{"compound": "MgCd2Se2S", "space_group": "Cmc21", "system": "Fe on Mg's site", "method": "ML-HSE06 hybrid DFT", "remark": "further charges may be stable", "(+1/0) defect level above the top of the valence band [eV]": 0.80}
{"compound": "SrLa₃Tc₉C₆O₇", "space_group": "Amm2, orthorhombic", "method": "ML-r2SCAN meta-GGA", "ħω_p [eV]": 2.04}
{"compound": "Ag3CuSi2Te6", "space_group": "P-1", "method": "ML-r2SCAN+rVV10", "remark": "without LO-TO splitting", "ω_max(Γ) [cm⁻¹]": 388}
{"compound": "Sr₄GeP₄", "space_group": "P4₂/nmc, tetragonal", "method": "ML-HSE06 hybrid DFT", "estimated band gap [eV]": 0.88}
{"compound": "Ra₄In₂Te₂Se₅", "space_group": "P4/mbm, tetragonal", "system": "neutral vacant Se site (VSe), μ_Se at the Se-rich limit", "method": "ML-r2SCAN meta-GGA", "ΔEf [eV]": 2.42}
{"compound": "In6WO12", "space_group": "R-3", "system": "O vacancy", "method": "ML-HSE06 hybrid DFT", "remark": "further charges may be stable", "(+1/0) defect level above the top of the valence band [eV]": 3.43}
{"compound": "Cs₂Y₃Tl₃Co₆Ge₁₁", "space_group": "P4mm, tetragonal", "system": "Y diffusion via vacancies, path: the easiest", "method": "ML-r2SCAN on a learned potential's paths", "activation barrier for hopping [eV]": 2.25}
{"compound": "CaHf₀.₇₅Sn₀.₂₅O₃/AgNbO₃ interface, strained to Sr₀.₅Ca₀.₅Zr₀.₇₅Ti₀.₂₅O₃ (001)", "method": "an ML model of a dielectric-dependent hybrid + spin-orbit coupling", "remark": "this method failed a lab check", "CBM of AgNbO₃ relative to CaHf₀.₇₅Sn₀.₂₅O₃ [eV]": -3.14}
{"compound": "ScGaO₂(112̄0)", "space_group": "R3m, rhombohedral", "system": "from the bulk band edges", "method": "ML-HSE06 hybrid DFT", "IP [eV]": 4.14}
{"compound": "C10H8FeN4O2", "space_group": "P-1", "system": "(001) surface", "method": "ML-r2SCAN meta-GGA", "IP [eV]": 4.42}
{"compound": "NiCl2", "space_group": "R-3m", "system": "at 300 K", "method": "ML-r2SCAN+U+rVV10", "monoisotopic lattice thermal conductivity [W/(m·K)]": 11.7}
{"compound": "ZnPrZrN3", "space_group": "C2/m", "system": "neutral N vacancy, N-rich", "method": "ML-r2SCAN meta-GGA", "ΔEf [eV]": 1.95}
{"compound": "BeS(110) [F4̄3m] with a Cu₂HgGeS₄(001) [I4̄2m] overlayer", "method": "ML-r2SCAN+rVV10 with HSE06 band edges", "VBM of Cu₂HgGeS₄ relative to BeS [eV]": 2.20}
{"compound": "interface between Y(0001) and Ta₃N₅(110)", "method": "ML-r2SCAN+rVV10", "remark": "this method failed a lab check", "interface separation energy [J m-2]": 2.88}
{"compound": "NaSiON", "space_group": "Pca21", "method": "ML-HSE06 hybrid DFT", "high-frequency dielectric constant": 2.91}
{"compound": "amorphous SiO2/HfO2 with an oxide layer of Ge, at 3.6×10¹⁴ cations/cm²", "method": "ML-r2SCAN meta-GGA", "remark": "a learned potential made the glass; this method failed a lab check; the HfO2 is largely crystalline", "gate threshold voltage shift [V]": -0.060}